A fitted model's guesses for materials that may not exist.

compound	theory	remark	tensile modulus [GPa]
amorphous Ta62Ni30Sc8 oxide	ML-r2SCAN+rVV10	a learned potential made the glass	100
glassy SnMgInOx (Sn:Mg:In = 45:32:23)	ML-r2SCAN+rVV10	a learned potential made the glass	124
glassy Al–Te–S (13 at.% Al, 25 at.% Te and 62 at.% S)	ML-r2SCAN+rVV10	a learned potential made the glass	19.2
amorphous Bi90As10 oxide	ML-r2SCAN+rVV10	a learned potential made the glass	41.4
glassy silicon sodium gallium oxide (Na/(Si+Na+Ga) = 0.12, Ga/(Si+Na+Ga) = 0.06)	ML-r2SCAN+rVV10	a learned potential made the glass	61
glassy Al–Si–N (59 at.% Al, 29 at.% Si and 12 at.% N, 2.530 g/cc)	ML-r2SCAN+rVV10	a learned potential made the glass	126
melt-quenched amorphous Co–Ti–Hf–Fe (73 at.% Co, 12 at.% Ti, 9 at.% Hf and 6 at.% Fe)	ML-r²SCAN	a learned potential made the glass; the modulus is about 15% above a fully relaxed glass's	146
glassy Si-Zr-O-N (cation ratio Si:Zr = 89:11, N/(N+O) = 0.49)	ML-r2SCAN+rVV10	a learned potential made the glass	153
melt-quenched amorphous Fe–Y–W–B (51 at.% Fe, 15 at.% Y, 10 at.% W and 24 at.% B)	ML-r²SCAN	a learned potential made the glass; the modulus is about 15% above a fully relaxed glass's	125
glassy Y–Si–Sb–Te (24 at.% Y, 18 at.% Si, 23 at.% Sb and 35 at.% Te)	ML-r2SCAN+rVV10	a learned potential made the glass	37.0
amorphous Al66Si22Zr12 oxide	ML-r2SCAN+rVV10	a learned potential made the glass	128
glassy Hf-Y-Al-Zr-O-N (cation ratio Hf:Y:Al:Zr = 40:23:21:16, N/(N+O) = 0.5)	ML-r2SCAN+rVV10	a learned potential made the glass	143
melt-quenched amorphous Zr–Mg–Si (59 at.% Zr, 10 at.% Mg and 31 at.% Si)	ML-r²SCAN	a learned potential made the glass; the modulus is about 15% above a fully relaxed glass's	116
amorphous Ge41Se27Te32	ML-r2SCAN+rVV10	a learned potential made the glass	23.7
amorphous Fe66B27Co7	ML-r²SCAN	a learned potential made the glass; the modulus is about 15% above a fully relaxed glass's	196
glassy GaAlSnOx (Ga:Al:Sn = 73:21:6)	ML-r2SCAN+rVV10	a learned potential made the glass	128
amorphous Hf61Si30La9 oxide	ML-r2SCAN+rVV10	a learned potential made the glass	110
glassy BiCaOx (Bi:Ca = 75:25)	ML-r2SCAN+rVV10	a learned potential made the glass	41.8
amorphous Si54Sr46 oxynitride with 16% N	ML-r2SCAN+rVV10	a learned potential made the glass	73
amorphous Fe82Ti18 oxide	ML-r2SCAN+rVV10	a learned potential made the glass	106
amorphous Ti83Nb17 oxide	ML-r2SCAN+rVV10	a learned potential made the glass	114
glassy BNaOx (B:Na = 65:35)	ML-r2SCAN+rVV10	a learned potential made the glass	38.3
glassy Nb–P–Te (2 at.% Nb, 12 at.% P and 86 at.% Te)	ML-r2SCAN+rVV10	a learned potential made the glass	20.0
glassy gallium silicon oxide (Si/(Ga+Si) = 0.23)	ML-r2SCAN+rVV10	a learned potential made the glass	95
glassy Ge–Sb–Se (16 at.% Ge, 33 at.% Sb and 51 at.% Se)	ML-r2SCAN+rVV10	a learned potential made the glass	22.1
glassy Sn–Te–S (49 at.% Sn, 29 at.% Te and 22 at.% S)	ML-r2SCAN+rVV10	a learned potential made the glass	27.0
glassy Ge–Si–Te–Se (36 at.% Ge, 34 at.% Si, 7 at.% Te and 23 at.% Se)	ML-r2SCAN+rVV10	a learned potential made the glass	57
glassy SiGeZnOx (Si:Ge:Zn = 53:27:20)	ML-r2SCAN+rVV10	a learned potential made the glass	58
amorphous In60Ir25Zr15 oxide	ML-r2SCAN+rVV10	a learned potential made the glass	103
glassy HfPOx (Hf:P = 57:43)	ML-r2SCAN+rVV10	a learned potential made the glass	86
glassy Mg-Si-O-N (cation ratio Mg:Si = 81:19, N/(N+O) = 0.22)	ML-r2SCAN+rVV10	a learned potential made the glass	129
glassy SiBAlOx (Si:B:Al = 39:37:24)	ML-r2SCAN+rVV10	a learned potential made the glass	55